crystal & symmetry & case & functional & remark & result \\
\hline
C12H24Br2FeCl24O6 & P-1 & - & ML-r2SCAN+rVV10 & - & Poisson's ratio 0.296 \\
Al4HfO8 & C2/m & - & ML-r2SCAN shifted to the HSE06 gap & - & Vd 63 \\
Ti2AlC(0001) deposited on hexagonal CdSe(10-10) & - & - & ML-r2SCAN+rVV10 with HSE06 band edges & this method failed a lab check & p-type barrier height 1.70 eV \\
Sr2H3Cl & P-3m1 & at a temperature of 300 K & ML-r2SCAN meta-GGA & - & lattice contribution to the thermal conductivity with 100 nm grains 2.32 W m-1 K-1 \\